Surrogate-model predictions

We ran surrogate r2SCAN+rVV10 on a Cu2MgSiSe4(010) (Pmn21)/mercuric fluoride (111) (Fm-3m) junction and found that its work of separation is 0.98 J/m². We ran surrogate r2SCAN+rVV10 on I4/mmm MoSi2(101) on P21/c As2S3(010) (remark: this method failed a lab check: work of separation) and found that its work of separation is 1.27 J/m². We ran surrogate r2SCAN+rVV10 on a scandium trialuminide (110) (Pm-3m)/thorium monoselenide (100) (Fm-3m) junction and found that its work of separation is 1.47 J/m². When a zinc orthostannate (011) (Imma) [spinel (111)]/magnesium silicon arsenide (100) (I-42d) junction is calculated with surrogate r2SCAN+rVV10, the work of separation is 2.66 J/m². When a Zr3Ge(100) (P42/n)/VTc(100) (Pm-3m) junction is calculated with surrogate r2SCAN+rVV10, the work of separation is 4.81 J/m². When V-ended A15-type trivanadium silicide (111) with a nickel(111) overlayer is calculated with surrogate r2SCAN+rVV10 (remark: this method has passed no lab check, and failed one on pairs that react), the work of separation is 4.45 J/m². We ran surrogate r2SCAN+rVV10 on CuAl2-type ditantalum silicide (112) with a cobalt aluminide (110) overlayer (remark: this method has passed no lab check, and failed one on pairs that react) and found that its work of separation is 3.78 J/m². When a HfIr3(100) (Pm-3m)/calcium stannate (10-14) (R-3) junction is calculated with surrogate r2SCAN+rVV10 (remark: this method failed a lab check: work of separation), the work of separation is 2.44 J/m².